## Sr5GeP2(101) (space group P21/c), from the bulk band edges
ML-r2SCAN+rVV10 results
ionization potential: 2.6 eV